Machine-learning estimates, not calculations

- LaGaO₃(110)/PdF₄(010) interface: surrogate r²SCAN+rVV10 work of separation 2.31 J/m²
- Ni(100)/HgF₂(110) interface: surrogate r²SCAN+rVV10 (remark: this method failed a lab check: work of separation) work of separation 2.49 J/m²
- Fm-3m GeTe(100) on I4/mmm Ba2SnO4(001): surrogate r²SCAN+rVV10 work of separation 0.78 J/m²
- YSi(010)/ZrRu(110) interface: surrogate r²SCAN+rVV10 work of separation 2.31 J/m²
- NbPd₃(112)/CrBr₃(0001) interface: surrogate r²SCAN+rVV10 (remark: this method failed a lab check: work of separation) work of separation 0.58 J/m²
- Al(110)/NbTe₂(201̄) interface: surrogate r²SCAN+rVV10 work of separation 0.73 J/m²
- Ac(110)/Ir₃Si(001) interface: surrogate r²SCAN+rVV10 work of separation 3.56 J/m²
- Pt(111) on OsB2(210) (ruthenium diboride structure): surrogate r²SCAN+rVV10 (remark: this method has passed no lab check, and failed one on pairs that react) work of separation 3.92 J/m²
- YCo₅(0001)/CuPN₂(100) interface: surrogate r²SCAN+rVV10 (remark: this method failed a lab check: work of separation) work of separation 3.41 J/m²
- NbIr(100)/Hf₅Te₄(110) interface: surrogate r²SCAN+rVV10 work of separation 2.86 J/m²
- Pm-3m HoMg(100) on P6/mmm HfB2(0001): surrogate r²SCAN+rVV10 work of separation 4.33 J/m²
- MnTe(101̄0)/Y₂Ge₂O₇(100) interface: surrogate r²SCAN+rVV10 work of separation 1.1 J/m²
- ThGe(100)/NaBr(100) interface: surrogate r²SCAN+rVV10 (remark: this method failed a lab check: work of separation) work of separation 0.82 J/m²
- C2/m CuAl(001) on P63/mmc Hf(10-11): surrogate r²SCAN+rVV10 work of separation 3.55 J/m²
- fcc Co(110)/Ta₂Ni(110) interface: surrogate r²SCAN+rVV10 work of separation 5.24 J/m²
- F-43m TiNiSn(110) on F-43m CdSe(110): surrogate r²SCAN+rVV10 work of separation 1.86 J/m²